Estimates, from a fitted model

Columns: ML-estimated Poisson's ratio; ML-estimated enthalpy of formation ΔH_f [eV/atom]; ML-estimated Debye θ [kelvins]; ML-estimated bulk modulus [GPa]; ML-estimated shear modulus [GPa]
TiSn<sub>2</sub>: 0.25 -0.34 309 90 55
Bi<sub>1.99</sub>Ca<sub>0.01</sub>Se<sub>3</sub>: 0.26 -0.30 180 40 19.3